# Predictions of a model fitted to DFT for materials that may not exist (not first-principles results)

We ran ML-r2SCAN+rVV10 with HSE06 band edges on I-43d Bi4Si3O12(100) on R-3m CuFeO2(01-12) and found that its valence-band edge of the film above that of the substrate is -1.90 eV.
When a cubic YN(100)/hexagonal MoTe2(0001) heterostructure, lattice match 2 is calculated with ML-r2SCAN+rVV10 with HSE06 band edges, the valence-band edge of the film above that of the substrate is 0.61 eV.
When a cubic AgCl(110)/cubic BaSnO3(100) heterostructure is calculated with ML-r2SCAN+rVV10 with HSE06 band edges, the valence-band edge of the film above that of the substrate is 1.20 eV.
We ran ML-r2SCAN+rVV10 with HSE06 band edges on P-3m1 Li2CeP2(0001) on R-3m KErS2(0001) (remark: 4f levels left out) and found that its valence-band edge of the film above that of the substrate is 0.05 eV.
We ran ML-r2SCAN+rVV10 with HSE06 band edges on a cubic Ca3BiN(110)/monoclinic Ga2O3(100) heterostructure and found that its valence-band edge of the film above that of the substrate is 4.47 eV.
When a cubic pyrochlore Ca2Ta2O7(110)/trigonal SiO2(10-10) heterostructure is calculated with ML-r2SCAN+rVV10 with HSE06 band edges, the valence-band edge of the film above that of the substrate is 2.55 eV.
When an anticotunnite Cs2S(001)/rhombohedral Sb2Te3(0001) heterostructure is calculated with ML-r2SCAN+rVV10 with HSE06 band edges, the valence-band edge of the film above that of the substrate is 0.05 eV.
We ran ML-r2SCAN+rVV10 with HSE06 band edges on P21 HfZrO4(001) [ferroelectric hafnia (100)] on I-4 Cu2ZnSnS4(001), fit 2 and found that its valence-band edge of the film above that of the substrate is -3.30 eV.
We ran ML-r2SCAN+rVV10 with HSE06 band edges on a B3 AlSb(110)/cubic Ge(100) heterostructure and found that its valence-band edge of the film above that of the substrate is -0.67 eV.
When a trigonal Cs2PtC2(10-10)/orthorhombic Rb2P3(011) heterostructure is calculated with ML-r2SCAN+rVV10 with HSE06 band edges, the valence-band edge of the film above that of the substrate is 0.08 eV.
We ran ML-r2SCAN+rVV10 with HSE06 band edges on a trigonal Te(10-10)/cubic KZnF3(100) heterostructure and found that its valence-band edge of the film above that of the substrate is 3.08 eV.
We ran ML-r2SCAN+rVV10 with HSE06 band edges on a chalcopyrite AgInTe2(001)/monoclinic TaON(100) heterostructure and found that its valence-band edge of the film above that of the substrate is 2.34 eV.
We ran ML-r2SCAN+rVV10 with HSE06 band edges on a rhombohedral CuInO2(01-12)/monoclinic Sr2B2O5(001) heterostructure and found that its valence-band edge of the film above that of the substrate is 2.21 eV.
We ran ML-r2SCAN+rVV10 with HSE06 band edges on C2/c Li3TaO4(20-1) on C2/c SrAl4O7(100) and found that its valence-band edge of the film above that of the substrate is -0.14 eV.
When a tetragonal Rb2HgO2(110)/rhombohedral LaAlO3(11-20) heterostructure is calculated with ML-r2SCAN+rVV10 with HSE06 band edges, the valence-band edge of the film above that of the substrate is 0.33 eV.
We ran ML-r2SCAN+rVV10 with HSE06 band edges on Fm-3m KBr(100) on P63/mmc MoS2(0001) and found that its valence-band edge of the film above that of the substrate is -1.00 eV.